Ba2YSbTe5 (Immm) / ML-r²SCAN+rVV10 shifted to the HSE06 gap / birefringence at 589 nm: 1.19
Fr2ThCuH2Cl7 (No. 129) / ML-r²SCAN+rVV10 shifted to the HSE06 gap / birefringence at 589 nm: 0.070
Cs4CaNi3F12 (No. 166) / ML-r²SCAN+U shifted to the HSE06 gap / birefringence at 589 nm: 0.0048
CuAlGe2S6 (C2/c) / ML-r²SCAN shifted to the HSE06 gap / birefringence at 589 nm: 0.129